Estimated by a model fitted to DFT

With surrogate r2SCAN+rVV10, we obtain for tetragonal CuAl₂(110) with a tetragonal NbIr(101) overlayer a work of separation per unit area of 3.95 J/m2.

With surrogate r2SCAN+rVV10, we obtain for trigonal SiO₂(011̄1) with an orthorhombic InPO₄(001) overlayer a work of separation per unit area of 1.44 J/m2.

With surrogate r2SCAN+rVV10, we obtain for hexagonal Hf(101̄1) with an orthorhombic NbB(010) overlayer a work of separation per unit area of 4.63 J/m2.

With surrogate r2SCAN+rVV10, we obtain for Pnma Cr3C(001) on P63/mmc Ru(10-10) a work of separation per unit area of 6.06 J/m2.

Calculations on cubic LaZn(100) with an orthorhombic NiSi(111) overlayer with surrogate r2SCAN+rVV10 yield a work of separation per unit area of 3.13 J/m2.

Calculations on tetragonal AgAlSe₂(101) with a hexagonal PtSb(101̄0) overlayer with surrogate r2SCAN+rVV10 (remark: this method failed a lab check: work of separation) yield a work of separation per unit area of 0.62 J/m2.

With surrogate r2SCAN+rVV10, we obtain for hexagonal Lu(0001) with a monoclinic Nb₂Se(100) overlayer a work of separation per unit area of 2.63 J/m2.

With surrogate r2SCAN+rVV10, we obtain for cubic SiGe(110) with a cubic Cu₃TaSe₄(110) overlayer a work of separation per unit area of 1.04 J/m2.

With surrogate r2SCAN+rVV10, we obtain for cubic PbF₂(111) with a monoclinic Ta₂O₅(100) overlayer a work of separation per unit area of 1.19 J/m2.

With surrogate r2SCAN+rVV10, we obtain for cubic SrTl(100) with a tetragonal Sn(100) overlayer a work of separation per unit area of 1.52 J/m2.

With surrogate r2SCAN+rVV10, we obtain for trigonal Nd₂O₃(011̄1) with a tetragonal NbPd₃(101) overlayer (remark: this method failed a lab check: work of separation) a work of separation per unit area of 2.16 J/m2.

Calculations on monoclinic ZnV₂O₆(001) with a cubic Rh(111) overlayer with surrogate r2SCAN+rVV10 (remark: this method failed a lab check: work of separation) yield a work of separation per unit area of 1.31 J/m2.

With surrogate r2SCAN+rVV10, we obtain for monoclinic NiWO₄(120) with a hexagonal V₂AlC(0001) overlayer (remark: this method failed a lab check: work of separation) a work of separation per unit area of 2.81 J/m2.

With surrogate r2SCAN+rVV10, we obtain for hexagonal ZnO(112̄0) with a tetragonal NbGa₃(001) overlayer (remark: this method failed a lab check: work of separation) a work of separation per unit area of 1.92 J/m2.

Calculations on W(110) on CaCO3(10−14) (calcite structure) with surrogate r2SCAN+rVV10 (remark: this method failed a lab check: a work of adhesion's change between two substrates) yield an interface separation energy of 0.88 J/m2.

With surrogate r2SCAN+rVV10, we obtain for F-43m CdS(110) on P-4m2 AlInP2(100) [zincblende (110)] a work of separation per unit area of 1.79 J/m2.

With surrogate r2SCAN+rVV10, we obtain for orthorhombic CrB(021) with a cubic TiIr₃(111) overlayer a work of separation per unit area of 5.74 J/m2.

With surrogate r2SCAN+rVV10, we obtain for cubic YPd₃(111) with a cubic ThRh₃(111) overlayer a work of separation per unit area of 3.73 J/m2.

Calculations on Cmcm NbB(010) on Cmcm ZrSi2(021) with surrogate r2SCAN+rVV10 yield a work of separation per unit area of 4.15 J/m2.

With surrogate r2SCAN+rVV10, we obtain for In(101) deposited on Ta-terminated ε-TaN-type TaN(0001) (remark: this method has passed no lab check, and failed one on pairs that react) an interface separation energy of 3.48 J/m2.

With surrogate r2SCAN+rVV10, we obtain for Pt(111) deposited on KMgF₃(110) (remark: this method failed a lab check: a work of adhesion's change between two substrates) an interface separation energy of 0.52 J/m2.

Calculations on Zr(0001) on YSi(111) (CrB structure) with surrogate r2SCAN+rVV10 (remark: this method has passed no lab check, and failed one on pairs that react) yield an interface separation energy of 2.71 J/m2.

Calculations on cubic PbF₂(110) with a cubic HfO₂(110) overlayer with surrogate r2SCAN+rVV10 yield a work of separation per unit area of 1.24 J/m2.

With surrogate r2SCAN+rVV10, we obtain for cubic YbIn(111) with a hexagonal ScB₂(101̄1) overlayer a work of separation per unit area of 2.51 J/m2.